Estimates for ideal, clean interfaces

[estimated r2SCAN+rVV10] Pd(111)/SrO(110) (rock salt type) interface (remark: this method failed a lab check: a work of adhesion's change between two substrates): interfacial work of separation = 1.57 J m⁻²
[estimated r2SCAN+rVV10] ZrSiSe(001) [P4/nmm]/CuAl2(110) [I4/mcm] stack: interfacial work of separation = 0.6 J m⁻²
[estimated r2SCAN+rVV10] CuPd(110)/SrHfO3(001) (orthorhombic perovskite type) interface (remark: this method failed a lab check: a work of adhesion's change between two substrates): interfacial work of separation = 1.31 J m⁻²
[estimated r2SCAN+rVV10] Pnma Ru4Si3(010) on P63/mmc Ti2AlN(0001): interfacial work of separation = 5.34 J m⁻²
[estimated r2SCAN+rVV10] R32 Ni3Se2(01-12) on P4/nmm CaHI(001) (remark: this method failed a lab check: work of separation): interfacial work of separation = 0.21 J m⁻²
[estimated r2SCAN+rVV10] Ta(110)/Ti-ended Ti5Si3(10−11) (Mn5Si3 type) interface (remark: this method has passed no lab check, and failed one on pairs that react): interfacial work of separation = 4.12 J m⁻²
[estimated r2SCAN+rVV10] LaPt2(110) [Fd-3m]/Sc2Se3(001) [Fddd] stack (remark: this method failed a lab check: work of separation): interfacial work of separation = 1.45 J m⁻²
[estimated r2SCAN+rVV10] FeAs2(001) [Pnnm]/TbVO4(110) [I4_1/amd] stack: interfacial work of separation = 1.01 J m⁻²
[estimated r2SCAN+rVV10] Pt3Sn(111) on PbF2(111) (fluorite structure) (remark: this method failed a lab check: a work of adhesion's change between two substrates): interfacial work of separation = 0.73 J m⁻²
[estimated r2SCAN+rVV10] Im-3m W(110) on Fm-3m Ba2MgWO6(100) (remark: this method failed a lab check: work of separation): interfacial work of separation = 2.11 J m⁻²
[estimated r2SCAN+rVV10] NbIr3(110) [Pm-3m]/Al(110) [Fm-3m] stack: interfacial work of separation = 6.33 J m⁻²
[estimated r2SCAN+rVV10] Pb(111) [Fm-3m]/W2C(111) [Pbcn] stack: interfacial work of separation = 2.57 J m⁻²
[estimated r2SCAN+rVV10] NbSb2(001) [C2/m]/BaAl2O4(0001) [P6_322] stack (remark: this method failed a lab check: work of separation): interfacial work of separation = 1.69 J m⁻²
[estimated r2SCAN+rVV10] V3B4(001) [Immm]/Ti(10-10) [P6_3/mmc] stack: interfacial work of separation = 5.34 J m⁻²
[estimated r2SCAN+rVV10] PtGe(011) [Pnma]/V(111) [Im-3m] stack: interfacial work of separation = 4.11 J m⁻²
[estimated r2SCAN+rVV10] Ni(111) [Fm-3m]/KI(110) [Fm-3m] stack (remark: this method failed a lab check: work of separation): interfacial work of separation = 0.54 J m⁻²
[estimated r2SCAN+rVV10] PtAl(111) [P2_13]/Ca3GeO(011) [Imma] stack (remark: this method failed a lab check: work of separation): interfacial work of separation = 2.86 J m⁻²
[estimated r2SCAN+rVV10] HfIr3(100) [Pm-3m]/BaCO3(101) [Pnma] stack (remark: this method failed a lab check: work of separation): interfacial work of separation = 1.14 J m⁻²
[estimated r2SCAN+rVV10] Ti2AlC(0001) [P6_3/mmc]/Ti3AlN(111) [Pm-3m] stack: interfacial work of separation = 5.12 J m⁻²
[estimated r2SCAN+rVV10] NaInS2(10-14) [R-3m]/Rb2O(110) [Fm-3m] stack: interfacial work of separation = 0.79 J m⁻²
[estimated r2SCAN+rVV10] BaAgP(10-10) [P6_3/mmc]/AgBr(100) [Fm-3m] stack: interfacial work of separation = 0.88 J m⁻²
[estimated r2SCAN+rVV10] PtIn2(111) [Fm-3m]/TaS2(0001) [P6_3/mmc] stack: interfacial work of separation = 1.01 J m⁻²
[estimated r2SCAN+rVV10] P-4m2 InGaP2(100) [zincblende (110)] on Fm-3m NaCl(100): interfacial work of separation = 0.35 J m⁻²
[estimated r2SCAN+rVV10] NiSi(001) [Pnma]/PtCoO2(11-20) [R-3m] stack: interfacial work of separation = 3.06 J m⁻²